{"formula": "NaInP2O7", "sg": "C2/c", "xc": "ML-r²SCAN", "estimated bandgap energy [eV]": 4.84}
{"formula": "C16H14CdN6S4", "sg": "P-1", "xc": "ML-r²SCAN+rVV10", "estimated bandgap energy [eV]": 2.69}